In place of calculations or measurements, all entries below give a machine-learned model's estimate of what the named method would yield. Some random noise has been added.

The entry for Ba(110)/VC(110) (rock salt structure) with Cl impurities at 1.0e15 cm⁻² between film and substrate (remark: this method has passed no lab check, and failed one on pairs that react) records the ML-predicted r2SCAN+rVV10 work of adhesion (energy per area to part the interface into relaxed surfaces, leaving the impurity where the energy is lower) as 1.46 J/m2.
The entry for Mo(110) deposited over O at a coverage of 1/2 ML on aluminium diboride-type ScB2(10-11) (remark: this method has passed no lab check, and failed one on pairs that react) records the ML-predicted r2SCAN+rVV10 interfacial work of separation as 2.1 J/m².
Next is an interstitial S atom next to Co at a site normally held by Ga in GaN (P63mc), where ML-predicted HSE06 puts the pair stabilization energy (energy saved by combining two neutral defects into a neutral complex) at 2.27 eV.
For substitutional C placed at the YSb-on-Si(001) interface (remark: an idealized interface), we find the ML-predicted r2SCAN bulk-to-interface segregation energy to be -0.37 eV.
In this work, the segregation energy per atom (most stable interface position minus a position inside the semiconductor) for an extra Na atom between lattice sites where HfSi2 (C49) meets SiGe(001) (remark: an idealized interface) at the ML-predicted r2SCAN level is -1.91 eV.
Evaluating the segregation energy per atom (most stable interface position minus a position inside the semiconductor) for a single Ru interstitial at the interface between CuSe2 and Si(001) (remark: an idealized interface) with ML-predicted r2SCAN gives about -1.4 eV.
The ML-predicted HSE06 prediction for the complex binding energy (sum of the two neutral formation energies minus that of the neutral pair) of one Ag atom in place of a host Ge atom and the Hf interstitial side by side in germanium is 2.4 eV.
Note that the ML-predicted r2SCAN relaxed interfacial work of separation for a layer of Ta(110) on a substrate of rock salt-type NaCl(001) with 5.2 atoms/nm² of S sandwiched between them (remark: not checked against measurements) is about 0.3 J/m2.
In this work, the neutral binding energy (referenced to the two isolated neutral defects, positive if pairing is favoured) for the nearest-neighbour configuration of substitutional Pt and an interstitial Nb atom in germanium at the ML-predicted HSE06 level is 1.6 eV.
Property: neutral-state binding energy; system: a single Sb atom replacing O in the first coordination shell of the Mo-on-Zr substitution in monoclinic ZrO2; ML-predicted HSE06 value: 1.2 eV.
The ML-predicted r2SCAN prediction for the separation energy per unit area (after relaxation, impurity kept on the side that minimizes the energy) of an interface holding Mn at an areal density of 10.4 nm^-2 between Ir(111) and MoB2(01-12) (rhombohedral MoB2 structure) (remark: not checked against measurements) is 5.0 J/m2.
If ML-predicted HSE06 is used for the nearest-neighbour configuration of one Be atom in place of a host Zn atom and a vacant O site in ZnO (P63mc), the resulting pairing energy (isolated neutral defects minus neutral pair, positive if bound) is -0.1 eV.
ML-predicted HSE06 binding energy (separated minus paired, all defects neutral) for a single As atom replacing Ge and substitutional Mg on the Ge site in adjacent positions in the SiGe, ordered as zinc blende (the real alloy is random) lattice: about 1.4 eV.
For a system consisting of the nearest-neighbour pair of the Ti_i defect and an interstitial W atom in bixbyite Sc2O3 (remark: all defects neutral), the ML-predicted HSE06 pairwise binding energy is 0.00 eV.
We report the ML-predicted r2SCAN minimum segregation energy (interface minus semiconductor interior, at the most favourable site) for the Se_Ge substitutional defect in the interfacial region of RhO2/Ge(111) (remark: an idealized interface) as about -2.15 eV.
Turning to Co at an interstitial site at the Hf5Ge3/Si(111) interface (remark: an idealized interface), the ML-predicted r2SCAN segregation energy (minimum dopant energy over interface sites minus its energy within the semiconductor) amounts to about -2.6 eV.
Using ML-predicted HSE06, we find that the neutral-state binding energy for the nearest-neighbour pair of the Fe interstitial and the Li_Sn substitutional defect in SnO is 0.4 eV.
